Surrogate-model predictions

## Al(001)/rock salt-structured ZrC(001) interface
ML-estimated r2SCAN+rVV10 results
remark: this method has passed no lab check, and failed one on pairs that react
work of separation W_sep: 2.21 J m⁻²

## cubic ZrN(100)/D022 NbGa3(101) interface
ML-estimated r2SCAN+rVV10 results
work of separation W_sep: 2.04 J m⁻²

## Fm-3m ScN(100) on P63/mmc BN(0001)
ML-estimated r2SCAN+rVV10 results
work of separation W_sep: 0.33 J m⁻²

## hexagonal CdS(10-10)/trigonal La2O2S(0001) interface
ML-estimated r2SCAN+rVV10 results
work of separation W_sep: 0.89 J m⁻²

## TiN(001)/Ti-terminated tetragonal perovskite-structured PbTiO3(100) interface
ML-estimated r2SCAN+rVV10 results
remark: this method failed a lab check: a work of adhesion's change between two substrates
work of separation W_sep: 1.84 J m⁻²

## tetragonal Co2B(110)/fcc Pt(111) interface
ML-estimated r2SCAN+rVV10 results
work of separation W_sep: 4.7 J m⁻²

## cubic VN(100)/tetragonal MgSiAs2(001) interface
ML-estimated r2SCAN+rVV10 results
remark: this method failed a lab check: work of separation
work of separation W_sep: 1.14 J m⁻²

## tetragonal Co2B(101)/hexagonal Ti(0001) interface
ML-estimated r2SCAN+rVV10 results
work of separation W_sep: 5.76 J m⁻²

## hexagonal ScB2(11-20)/L12 ScRh3(110) interface
ML-estimated r2SCAN+rVV10 results
work of separation W_sep: 4.95 J m⁻²

## rock-salt ErAs(100)/pyrite-type CuS2(100) interface
ML-estimated r2SCAN+rVV10 results
work of separation W_sep: 1.11 J m⁻²

## Sr(001)/thortveitite-structured Y2Si2O7(110) interface
ML-estimated r2SCAN+rVV10 results
remark: this method failed a lab check: a work of adhesion's change between two substrates
work of separation W_sep: 0.82 J m⁻²

## CsCl-type TbZn(110)/monoclinic HfTe3(001) interface
ML-estimated r2SCAN+rVV10 results
work of separation W_sep: 1.65 J m⁻²

## Sn(100)/C40-structured TaSi2(0001) interface
ML-estimated r2SCAN+rVV10 results
remark: this method has passed no lab check, and failed one on pairs that react
work of separation W_sep: 1.84 J m⁻²

## P6222 NbGe2(10-10) on Pm-3m PaIr3(100)
ML-estimated r2SCAN+rVV10 results
work of separation W_sep: 4.26 J m⁻²

## NiAl(110) on ReO3(110) (rhenium trioxide structure)
ML-estimated r2SCAN+rVV10 results
remark: this method has passed no lab check, and failed one on pairs that react
work of separation W_sep: 1.22 J m⁻²

## rock-salt TbAs(100)/rock-salt InTe(110) interface
ML-estimated r2SCAN+rVV10 results
work of separation W_sep: 0.62 J m⁻²